Predictions of a model fitted to DFT for materials that may not exist (not calculations):

With ML-r2SCAN, we obtain for the (0001) surface of trigonal Ga7Ni4Se2 [P-3m1] a work function φ of 5.10 eV.
With ML-r²SCAN+rVV10, we obtain for KHf2GeTe2 [P-3m1] a predicted energy band gap of 0.00 eV.